Machine-learning estimates for known or invented materials (not calculations).

Formula & Space group & System & Functional & Remark & Result \\
\hline
RbCuBeTe$_2$ & Cmme & - & ML-r2SCAN+rVV10 & - & predicted band-gap energy 1.7 eV \\
Ba$_{0.5}$Sr$_{0.5}$Zr$_{0.5}$Hf$_{0.5}$O$_3$–Ca$_{0.5}$Sr$_{0.5}$SnO$_3$ heterointerface grown on Sr$_{0.5}$Pb$_{0.5}$Sn$_{0.5}$Ti$_{0.5}$O$_3$(001) & - & - & an ML model of a dielectric-dependent hybrid + SOC & this method failed a lab check & hole barrier from the first layer into the second layer 0.3 eV \\
Pd2Cu3 & R-3m & - & ML-r2SCAN & - & ΔH$_f$ -0.1 eV/atom \\
Y$_{11}$Nb$_2$N$_{12}$ & P1 & - & ML-r2SCAN & - & Drude plasma frequency 2.3 eV \\
Cs$_2$GaTcPoCl$_7$ & Pnnm & - & ML-HSE06 & - & electronic part of the relative permittivity (ε$_{el}$) 3.8 \\
Ga$_{0.9375}$Al$_{0.0625}$Sb–Al$_{0.875}$In$_{0.125}$Sb heterointerface grown on GaAs(001) & - & - & ML-HSE06 + SOC & this method failed a lab check & electron barrier from the first layer into the second layer -0.2 eV \\
β-AlGaO$_3$–β-Ga$_{1.25}$Al$_{0.75}$O$_3$ heterointerface grown on β-Al$_{0.25}$In$_{0.25}$Ga$_{1.5}$O$_3$(010) & - & - & an ML model of a dielectric-dependent hybrid + SOC & this method failed a lab check & electron barrier from the first layer into the second layer -0.3 eV \\
Sn$_3$N$_4$ & Fd$\bar{3}$m & Mg substitutional on Sn (Mg$_{\mathrm{Sn}}$) & ML-HSE06 & further charges may be stable & (0/+) thermodynamic transition level above the valence band edge 0.4 eV \\
Si(111) covered by BaSi$_6$, with P segregated at the interface & - & - & ML-r2SCAN & - & areal energy density of the interface -0.2 J m⁻² \\
bcc Co & - & dilute Cu solute & ML-r2SCAN & - & solution enthalpy referenced to the pure solute element 0.5 eV \\
amorphous Hf$_{0.83}$Mg$_{0.15}$Sc$_{0.02}$O$_{1.84}$ & - & - & ML-r2SCAN with HSE06's shift & a learned potential made the glass; this method failed a lab check & predicted optical band gap (Tauc) 5.5 eV \\
Y$_2$Se$_3$S & P$\bar{6}$m2 & - & ML-HSE06 & - & predicted band-gap energy 0.2 eV \\
Nd2EuTe4 & I-42d & - & ML-r2SCAN+rVV10 & 4f levels left out & predicted band-gap energy 0.3 eV \\
Sc14In2Cu7AgPt9 & P4/mmm & - & ML-r2SCAN & - & shear modulus 44 GPa \\
Rb4LaCe3S8 & R-3m & (10-17) surface & ML-r2SCAN+rVV10 & - & surface formation energy 0.5 J m⁻² \\
W$_7$Rh$_2$Al & P4/mmm & - & ML-r2SCAN & - & incompressibility 288 GPa \\